# Estimates from a network trained on simulations for materials that may not exist (not simulated directly)

With ML-r²SCAN, we obtain for YScAl2Mo4 in Fm-3m, no. 225 a phonon-limited resistivity at 300 K of 84 μΩ cm. Calculations on amorphous Fe46Si40W14 oxynitride with 50% N with ML-r²SCAN (remark: a learned potential made the glass) yield a static dielectric constant of 12.0. With ML-RPBE, we obtain for Zr2ZnC (1 3 0) in Cmcm, no. 63 a surface energy of 1.43 J/m2. Calculations on Zn3MnS4 in P-43m, no. 215 with ML-r²SCAN yield a hole mass of 1.37 m_e. Calculations on CuWO4 in C2/m, no. 12 with ML-HSE yield an estimated band gap of 3.71 eV. Calculations on monolayer WSSe (Se side down) on Co(10-10) with ML-r2SCAN+rVV10 yield a unrelaxed work of separation of 0.93 J/m². Calculations on amorphous (SiO2)0.807(Li2O)0.17(CaO)0.023 with ML-r2SCAN with HSE06's shift (remark: a learned potential made the glass; this method failed a lab check) yield an estimated Tauc gap of 6.87 eV. Calculations on amorphous Ge34Se52S14 with ML-r2SCAN+rVV10 (remark: a learned potential made the glass) yield a formation energy of -0.21 eV/atom. With ML-r2SCAN+U+rVV10, we obtain for RbMnVCl6 in C2, no. 5 an estimated band gap of 1.31 eV. With ML-HSE, we obtain for YGaTeO6 in Pc, no. 7 an estimated band gap of 4.35 eV. Calculations on amorphous (Ga2O3)0.92(Sc2O3)0.08 with an ML model of a learned potential yield a density of 4.25 g/cm³. With ML-r2SCAN+rVV10, we obtain for a cubic LaN(100)/cubic Ba2MgWO6(100) stack, coincidence cell 3 (remark: this method failed a lab check) a work of separation of 2.20 J/m². Calculations on YP3C3 (0 1 1) in Pnma, no. 62 with ML-r2SCAN+rVV10 yield an ionization energy of 5.33 eV. With an ML model of a dielectric-dependent hybrid + SOC, we obtain for the interface of YGa0.25Sc0.75O3 with PbTiO3 on LaAl0.5Y0.5O3(001) (remark: this method failed a lab check) a hole barrier from the first layer into the second of -1.18 eV. With ML-r²SCAN, we obtain for amorphous Ga39Si9Se52 (remark: a learned potential made the glass) a static dielectric constant of 11.9. With ML-r2SCAN+rVV10, we obtain for amorphous (Al2O3)0.462(Bi2O3)0.218(SiO2)0.319 (remark: a learned potential made the glass) a formation energy of -2.69 eV/atom.